Machine-learning estimates, not calculations

Compound, Functional, Remark, Ideal work of separation (W_sep) [J m⁻²]
YbIn (111)/Ta (110) interface, estimated r2SCAN+rVV10, -, 2.74
TaNi2 (001)/GeSb2Te4 (0001) interface, estimated r2SCAN+rVV10, this method failed a lab check: work of separation, 1.84
Na3OCl (100)/ThS2 (100) interface, estimated r2SCAN+rVV10, -, 0.59
Pd (110)/LaPt2 (100) interface, estimated r2SCAN+rVV10, -, 4.27